CaPd2PtB (P4mm) | ML-r²SCAN | electron-phonon resistivity at 300 K: 9 μΩ-cm
YNi on GaN(0001) | ML-r²SCAN | γ_int: 0.1 J/m^2
Ti3Ir on Ga2AsSb(001) | ML-r2SCAN with HSE06 band edges (remark: this method failed a lab check) | n-type barrier height: 0.1 eV
MgNi2In (Fm-3m), (110) surface | ML-r²SCAN | γ_surf: 1.2 J/m^2
TlInSe2(211) on a CaO(100) substrate | ML-r2SCAN+rVV10 with HSE06 band edges | valence band step from the substrate to the film: 1.6 eV
SrSn6 (R-3m) | ML-r2SCAN+rVV10 | bulk modulus B0: 42 GPa
AgTbS2 (R-3m), (0001) surface | an ML model of the study of adsorption in HSE06+D4 (starting from r2SCAN+rVV10's structures) | CO adsorption energy (HSE06+D4): -0.5 eV
Nd2TiO5 (Pnma), (203) surface | ML-r²SCAN (remark: 4f levels left out) | ionization energy: 6.0 eV
CoAl(110)/CaMoO4(112) stack | ML-r2SCAN+rVV10 with HSE06 band edges | n-type barrier height: 0.6 eV
Ti3Ga on CdZnTe2(001) | ML-r2SCAN with HSE06 band edges (remark: this method failed a lab check) | n-type barrier height: 0.7 eV
Li2Ga5Pd2Rh9 (Pnma) | ML-r²SCAN | shear modulus: 74 GPa
a-As38Ge13Se49 | ML-r2SCAN+D3 (remark: a learned potential made the glass) | E_form: 0.0 eV atom⁻¹
CaLaPd4 (P-1) | ML-r²SCAN | bulk modulus B0: 94 GPa
EuYCuS3 (Cmcm) | ML-HSE06 | electronic contribution to the dielectric constant: 6.2
Fm-3m LaSe(100) on Pm-3m VIr3(110) | ML-r2SCAN+rVV10 (remark: this method failed a lab check) | W_sep: 2.9 J/m^2
K0.5Na0.5TaO3/BiGa0.5In0.5O3 heterojunction, (001) orientation, at the in-plane lattice constant of KTaO3 | an ML model of a dielectric-dependent hybrid + SOC (remark: this method failed a lab check) | conduction band step from the first layer to the second layer: 0.5 eV
Co(Zr) alloy at 400 K | ML-r²SCAN | grain boundary segregation free energy: -1.0 eV
Ag2CdSiTe4 (Cc) | ML-r2SCAN, without spin-orbit coupling, averaged at 300 K, over all directions | average hole effective mass: 0.5 m_e
Ir2Se (P-3m1), pair of Ir_Se and Se_Ir antisite defects, charge: 0 | ML-r2SCAN+rVV10 | energy cost of swapping two nearby atoms: 2.6 eV
ScVO4(101) on a Sb2Se3(100) substrate | ML-r2SCAN+rVV10 with HSE06 band edges | valence band step from the substrate to the film: -2.1 eV
a-Si0.5Ba0.33Al0.17OxNy (N/(N+O) = 0.5) | ML-r2SCAN+rVV10 (remark: a learned potential made the glass) | dens.: 4.0 g cm⁻³
film of TmIn3(111) on MgO(100) | ML-r2SCAN+rVV10 (remark: this method failed a lab check) | W_sep: 0.6 J/m^2
a-As24Ge23S41Zr12 | ML-r2SCAN+rVV10 (remark: a learned potential made the glass) | E_form: -0.4 eV atom⁻¹
Sr2NH (R-3m), (0001) surface, from the bulk band edges | ML-HSE06 | ionization energy: 4.2 eV
GeS(100) on a Ba2ZnSb2(010) substrate | ML-r2SCAN+rVV10 with HSE06 band edges | valence band step from the substrate to the film: -1.0 eV
RbH5P2O8 (C2/c) | ML-r²SCAN | heat of formation: -1.8 eV atom⁻¹
Ni3OF5 (P-1), at a temperature of 300 K | ML-r2SCAN+U+rVV10 | lattice thermal conductivity without isotope scattering: 8 W/(m·K)
Au(100)/1L-BiOI contact | ML-r2SCAN+rVV10 with HSE06 band edges (remark: this method failed a lab check) | n-type barrier height: -0.3 eV
ZnF2 (P42/mnm), S on F's site | ML-r2SCAN with HSE06 band edges (remark: further charges may be stable) | ε(0/-) − Ev: 3.6 eV
Bi(0001)/PdSi(011) stack | ML-r2SCAN+rVV10 (remark: this method failed a lab check) | W_sep: 0.9 J/m^2
LaPd3/ZnO(000-1) metal-semiconductor junction | ML-r²SCAN | γ_int: -0.8 J/m^2
Tl2In4GeSe8 (P4) | ML-r²SCAN | electronic part of the relative permittivity at the r²SCAN level: 8.0